compound, symmetry, theory, linear spin-splitting coefficient of the conduction band [eV Å]
C5H3BrO2, Pna2_1, ML-r2SCAN + spin-orbit coupling, 0.0710
Sr2PtTiS6, P21/c, ML-r2SCAN + spin-orbit coupling, 0.0000